# A fitted model's guesses for possibly hypothetical materials (not simulated directly)

ML-r²SCAN predicts that a V_S^0 center in lithium thioantimonate (I-42m) (at the S-rich extreme) has a ΔEf of 1.3 eV.

ML-r²SCAN gives a V_Si^0 center in Mg2Si5O12 (Ima2) (at the Si-rich extreme) a ΔEf of 13.8 eV.